Surrogate-model predictions

crystal; space group; case; theory; complex binding energy (Fermi level in the middle of the gap, positive means attraction) [eV]
diamond cubic Si; Fd-3m; Sc on Si's site next to interstitial Cl; ML-estimated hybrid DFT (HSE06); 1.12